## trigonal Sc₂TiC₃ [No. 164]
ML-r2SCAN results
Debye characteristic temperature: 789 K

## triclinic Pd₂Rh₂Sc₅ [No. 2]
ML-r2SCAN results
Debye characteristic temperature: 294 K

## tetragonal Mg₉InTi₂ [No. 123]
ML-r2SCAN results
Debye characteristic temperature: 402 K

## monoclinic Ca₇Ag₈Bi₁₀Te₂₆ [No. 14]
ML-r2SCAN+rVV10 results
Debye characteristic temperature: 179 K

## hexagonal CdNb₃Se₆ [No. 182]
ML-r2SCAN results
Debye characteristic temperature: 272 K

## cubic Cu₃Si [No. 221]
ML-r2SCAN results
Debye characteristic temperature: 426 K

## rhombohedral Ca₃La₂Zn₂Ni₂ [No. 160]
ML-r2SCAN results
Debye characteristic temperature: 193 K

## orthorhombic OsCuZn₆ [No. 25]
ML-r2SCAN results
Debye characteristic temperature: 324 K

## Cr3In2Si4 [C2]
ML-r2SCAN results
Debye characteristic temperature: 483 K

## cubic Sr₄LaSn₃O₁₂ [No. 229]
ML-r2SCAN results
Debye characteristic temperature: 460 K

## rhombohedral Fe₃Sc(NbO₄)₆ [No. 146]
ML-r2SCAN+U results
Debye characteristic temperature: 454 K

## As4Sn3 [R-3m]
ML-r2SCAN+rVV10 results
Debye characteristic temperature: 269 K

## rhombohedral LaCl₂Si [No. 160]
ML-r2SCAN results
Debye characteristic temperature: 198 K

## Sm2MoMn2FeGe4 [P-4m2]
ML-r2SCAN results
Debye characteristic temperature: 345 K

## hexagonal MnNb₃Se₆ [No. 182]
ML-r2SCAN results
Debye characteristic temperature: 310 K

## tetragonal CaPtGaGe₂ [No. 107]
ML-r2SCAN results
Debye characteristic temperature: 242 K